Estimated by a model fitted to DFT

We ran surrogate HSE06 on the nearest-neighbour configuration of the P-on-Si substitution and substitutional Li on the C site in 4H-SiC and found that its binding energy for E_F pinned at the conduction band's bottom is 2.43 eV.
When niobium on the hafnium site paired with a fluorine atom at an interstitial site in monoclinic HfO2 is calculated with ML-HSE06, the defect-pair binding energy for Nb_Hf(+1) + F_i(0) → Nb_Hf–F_i(+1) is -0.02 eV.